ML estimates (not first-principles results):

Within ML-PBEsol+U, Ba₃CrCo₃F₁₆ [P2/c] is found to have an εs of 10.
TlZn₂Pb₂F₁₅ [R3c] was studied in ML-PBE0, where its εs equals 7.